Calculated results with some random noise added

The nearest-neighbour pair of a vacancy on the O sublattice and Al occupying one Si site in hafnon, HfSiO4 was studied in approximate HSE06, where its transition level above valence band (-1/-2) equals 6.81 eV.

Within approximate HSE06, the Mg_Ga-Zn_Ga complex in wurtzite GaN is found to have a location of ε(0/-1) above the valence band edge of 0.08 eV.

A complex of O at a N site and a V_B vacancy in h-BN was studied in approximate HSE06, where its energy of the 0/-1 transition above the valence band top equals 2.3 eV.

A F atom occupying an O site next to F on the O site in ZrSiO4 in I41/amd was studied in approximate HSE06 (remark: the host may rearrange around F_O–F_O(-1)), where its transition level above valence band (-1/-2) equals 6.47 eV.

Within approximate HSE06, the N_O substitutional defect adjacent to one F atom in place of a host O atom in HfO2 in Pca21 (remark: F_O–N_O(+5) may not be converged) is found to have a ε(+5/+4) − E_V of 1 eV.

A calcium atom occupying an aluminum site in α-Al2O3 in R-3c was studied in approximate HSE06, where its ε(+2/+1) referenced to the valence band edge equals -0.58 eV.

Within approximate HSE06, substitutional Ti on the Mo site adjacent to substitutional N on the S site in 2H-MoS2 is found to have a E(-1/-2) − E_VBM of 0.96 eV.

Te vacancy in zinc-blende CdTe was studied in approximate HSE06, where its (+2/0) level measured from the valence band maximum equals 1.05 eV.